Estimated by a model fitted to DFT

With surrogate r2SCAN+rVV10, we obtain for a film of cubic LaH2(110) on cubic Na2Se(110) (remark: this method failed a lab check: work of separation) a work of separation of 0.65 J m-2. With surrogate r2SCAN+rVV10, we obtain for a film of cubic SrN2O6(100) on hexagonal GaN(11-20) a work of separation of 0.55 J m-2. Calculations on a film of tetragonal Y2BiO2(103) on rhombohedral RbLuS2(10-14) with surrogate r2SCAN+rVV10 (remark: this method failed a lab check: work of separation) yield a work of separation of 1.16 J m-2. Calculations on a film of tetragonal FePt(101) on hexagonal Si3N4(10-10) with surrogate r2SCAN+rVV10 (remark: this method failed a lab check: work of separation) yield a work of separation of 2.11 J m-2. With surrogate r2SCAN+rVV10, we obtain for a film of tetragonal YSi2(001) on tetragonal MnPd(001) a work of separation of 4.22 J m-2. Calculations on a film of hexagonal Tc(0001) on β-TeO3(0001) with surrogate r2SCAN+rVV10 (remark: this method failed a lab check: work of separation) yield a work of separation of 5.49 J m-2. With surrogate r2SCAN+rVV10, we obtain for Pm-3m VTc(110) on P63/mcm Ti5Si3(10-10) a work of separation of 5.48 J m-2. With surrogate r2SCAN+rVV10, we obtain for a film of rhombohedral Y2C(10-14) on tetragonal TiAl(110) a work of separation of 1.99 J m-2.